ML estimates for possibly hypothetical materials

[ML-DFT-r2SCAN] GaNaSi3O8 in No. 2: clamped-ion dielectric permittivity ε(∞) = 2.42
[ML-DFT-HSE06] Li6AsSe5I in Cc: clamped-ion dielectric permittivity ε(∞) = 4.39